compound & space group & system & functional & result \\
\hline
BaTeO$_3$ (barium tellurite) & No. 160 & - & ML-r²SCAN with spin–orbit coupling & band gap E$_g$ including spin-orbit coupling (r2SCAN) 3.10 eV \\
NbAlPd6 & P4/mmm & - & ML-r2SCAN & Debye sound velocity v$_D$ 3.25 km s⁻¹ \\
ordered Ba$_{0.25}$Ca$_{0.75}$GaAu$_3$S$_4$ & No. 2 & - & ML-r2SCAN & r2SCAN-calculated gap in the absence of spin-orbit effects 1.98 eV \\
Na$_3$Sr$_3$GaP$_4$ (sodium strontium gallium phosphide) & No. 186 & - & ML-r²SCAN and r²SCAN+rVV10 & reflectance in the transparent region below the gap 0.194 \\
Ca$_5$Ag$_2$Se (calcium silver selenide) & No. 140 & - & ML-r2SCAN & lowest free-carrier plasma energy 2.15 eV \\
V-Au-Zn compound VAu$_2$Zn$_5$ & No. 8 & - & ML-r2SCAN & ratio of absorption cross-section to particle volume for a small sphere suspended in water at wavelengths of 400 to 700 nm 11.1 μm²/μm³ \\
Mg-Pd-Au compound Mg$_4$Pd$_5$Au$_4$ & No. 160 & - & ML-r2SCAN & minimum unscreened plasma energy over polarizations 4.81 eV \\
ordered Zr$_{0.5}$Ti$_{0.5}$In & No. 123 & - & ML-r2SCAN & density of states at the Fermi energy 0.513 per eV per atom \\
LuMnAsO & No. 129 & (101) facet & ML-r2SCAN & predicted surface bandgap E$_g$ 0.35 eV \\
Zr-In-Mo compound ZrIn$_2$Mo & No. 119 & - & ML-r2SCAN & best-axis ρλ 17.1 ×10⁻¹⁶ Ω m² \\
PdV$_4$S$_8$ (palladium vanadium sulfide) & No. 194 & - & ML-r2SCAN & MFA critical temperature T$_c$ 108 K \\
TlAlF$_4$ (thallium tetrafluoroaluminate) & No. 123 & - & ML-r2SCAN & predicted a$_V$ (lowest direct gap) 0.53 eV \\